Neural-network predictions for known or invented materials (not first-principles results).

We ran ML-r²SCAN+U on the (11-2) surface of K3Te8IO18 in C2 and found that its ionization energy is 5.73 eV. When the (311) surface of cubic Cs₂RbSbCl₆ in No. 225 is calculated with ML-r²SCAN+rVV10, the ionization energy is 5.45 eV. We ran ML-r2SCAN on the (010) surface of monoclinic PbPtO₃ in No. 14 and found that its ionization energy is 4.75 eV. We ran ML-r²SCAN+U+rVV10 on the (110) surface of cubic AlMoF₆ in No. 225 and found that its ionization energy is 7.59 eV.